{"formula": "VPd₃/4H-SiC(0001) contact", "xc": "ML-r2SCAN with HSE06 band edges", "remark": "this method failed a lab check", "n-type SBH [eV]": 1.63}
{"formula": "WSi₂/α-Ga₂O₃(0001) contact", "xc": "ML-r2SCAN with HSE06 band edges", "remark": "this method failed a lab check", "n-type SBH [eV]": 0.61}
{"formula": "NbRh₃/Ge(110) contact", "xc": "ML-r2SCAN with HSE06 band edges", "remark": "this method failed a lab check", "n-type SBH [eV]": 0.58}
{"formula": "Pd2Ga on diamond(111)", "xc": "ML-r2SCAN with HSE06 band edges", "remark": "this method failed a lab check", "n-type SBH [eV]": 4.19}